Learned estimates of DFT results for real and hypothetical materials (not first-principles results)

According to ML-r2SCAN, amorphous Sc0.51Hf0.31Al0.18O0.662N0.662 (remark: a learned potential made the glass) has a static relative permittivity of 21.7.
At the ML-r2SCAN, from the Fermi surface level, Hf3Ti4Al6AgSn2 [C2/m] shows an average plasma frequency ωp of 2.33 eV.
According to ML-r2SCAN, BaLa3Ag2 [C2/m] has an ωp of 2.08 eV.
At the ML-r2SCAN+U level, SrBiPuFeO6 [R3] (at 300 K) shows an isotopically pure lattice thermal conductivity of 2.54 W m⁻¹ K⁻¹.